# Neural-network predictions for known or invented materials

amorphous SiO2/HfO2 with a mixed-oxide dipole layer (75% Ti, 25% La) by ML-DFT (r2SCAN) (remark: a learned potential made the glass; this method failed a lab check; the HfO2 is largely crystalline) => threshold shift -0.219 V